Surrogate-model predictions

We ran ML-estimated HSE06 on an extra F atom between lattice sites with As on the Hf sublattice as its nearest neighbour in monoclinic HfO2 and found that its binding energy (attraction positive) for As_Hf(-1) + F_i(-1) → As_Hf–F_i(-2) is 0.17 eV.
When the As-on-C substitution as a nearest neighbour of Ga occupying one C site in 4H-SiC is calculated with estimated HSE06, the binding energy evaluated at the conduction band's bottom is 0.28 eV.
When a complex of the Al_i defect and Ga at a site normally held by Al at nearest-neighbour separation in wurtzite AlN is calculated with surrogate HSE06, the binding energy at E_F = the conduction band's bottom is 0.55 eV.
We ran ML-HSE06 on the N interstitial as a nearest neighbour of Bi at a site normally held by Ge in α-Ge and found that its binding energy (positive if they attract) (Bi_Ge(+1) + N_i(-1) → Bi_Ge–N_i(0)) is 0.75 eV.
When a complex of silicon replacing a cadmium atom and a sodium interstitial in zinc-blende CdTe is calculated with ML-HSE06, the complex binding energy, Si_Cd(+2) + Na_i(+1) → Si_Cd–Na_i(+3) is -0.62 eV.
When Li on Al's site next to interstitial F in zinc-blende AlAs is calculated with ML-HSE06, the fixed-charge binding energy for Li_Al(-1) + F_i(+1) → Li_Al–F_i(0) is 1.17 eV.
When a single Sn atom replacing Si as a nearest neighbour of the Cd-on-Si substitution in β-Si3N4 (P63/m) is calculated with estimated HSE06, the pair binding energy for a Fermi level at the valence band's top is 0.16 eV.
When the nearest-neighbour pair of Ge occupying one Zr site and the Zn-on-Zr substitution in monoclinic ZrO2 (P21/c) is calculated with surrogate HSE06, the binding energy for E_F pinned at the conduction band's bottom is -0.3 eV.
When an extra, interstitial Cu atom next to a Na atom at an interstitial site in diamond cubic Si (Fd-3m) is calculated with ML-HSE06, the neutral binding energy is 0.37 eV.
We ran ML-estimated HSE06 on interstitial Mn and the Fe-on-Si substitution side by side in zircon, ZrSiO4 and found that its energy gain upon Fe_Si(-1) + Mn_i(+1) → Fe_Si–Mn_i(0) is 1.22 eV.
We ran ML-estimated HSE06 on the Ni_i defect directly beside F at an interstitial site in wurtzite GaN and found that its complex binding energy, F_i(-1) + Ni_i(+2) → F_i–Ni_i(+1) is 1.38 eV.
When the 1NN complex of the C_i defect with substitutional Y on the Zn site in wurtzite ZnO (P63mc) is calculated with ML-HSE06, the fixed-charge binding energy (q = +3) is -1.04 eV.